Neither calculated nor measured, every value below is a machine-learned model's estimate of what the named method would find. Some random noise has been added.

Within estimated r²SCAN+rVV10, the separation energy per unit area (after relaxation, impurity kept on the side that minimizes the energy) for Cu(111) on Ru-terminated RuSi(111) with N at an areal density of 8.8 nm^-2 trapped beneath the film (remark: this method has passed no lab check, and failed one on pairs that react) comes to 2.1 J m-2.
With exchange and correlation described by estimated DFT-r2SCAN, the interfacial work of separation (both surfaces relaxed, impurity retained by the one that binds it more strongly) for the interface between Al(001) and SrVO<sub>3</sub>(110) containing 5.7 Si atoms per square nanometre (remark: not checked against measurements) is 0.80 J m-2.
Turning to Ir(001)/YVO<sub>4</sub>(100) with 2/3 ML of Cr between film and substrate (remark: not checked against measurements), the estimated DFT-r2SCAN film-substrate work of separation (including relaxation, with the impurity remaining on the surface where it is more stable) amounts to 1.4 J m-2.
Here the interfacial work of separation for an overlayer of Nb(110) on SrO-terminated SrTiO<sub>3</sub>(001) with 7.9 atoms of O per square nanometre at the buried interface (remark: this method failed a lab check: a work of adhesion's change between two substrates) is given by estimated r²SCAN+rVV10 as 1.2 J m-2.
[estimated DFT-r2SCAN] The relaxed adhesion energy (work per area to split the interface, minimized over which surface keeps the impurity) for Au(111) on YOF(0001) with a sheet density of 4.0e14 F atoms per cm² trapped beneath the film (remark: not checked against measurements) is 0.65 J m-2.
Note that the estimated r²SCAN+rVV10 separation energy per unit area (after relaxation, impurity kept on the side that minimizes the energy) for the Nb(110)-on-LaScO<sub>3</sub>(010) interface carrying S at an areal density of 9.2 nm^-2 (remark: this method failed a lab check: a work of adhesion's change between two substrates) is 1.3 J m-2.
Next is W(110) on CaZrO<sub>3</sub>(001) with C impurities at 5.4e14 cm⁻² trapped beneath the film (remark: this method failed a lab check: a work of adhesion's change between two substrates), where estimated r²SCAN+rVV10 puts the work of separation (relaxed separated slabs minus the joined interface, per unit area, with the impurity on its preferred side) at 1.7 J m-2.
